Crystal	Space group	Theory	Energy separation to the next valence band of the same spin [eV]
Rb2SrVF6	Fm-3m	ML-r2SCAN+U	0.00